tetragonal Ta₂Mg₂In₂Sb in I4₁/amd, #141; ML-r²SCAN; average speed of sound: 2.56 km/s
orthorhombic SrCuPO₄(OH) in P2₁2₁2₁, #19; ML-r²SCAN; average speed of sound: 3.66 km/s
rhombohedral Cu₇Hg₂Ru₇F₄₇ in R3̄, #148; ML-r²SCAN; average speed of sound: 2.34 km/s
tetragonal CuBAlO₄ in P4₁22, #91; ML-r²SCAN; average speed of sound: 5.39 km/s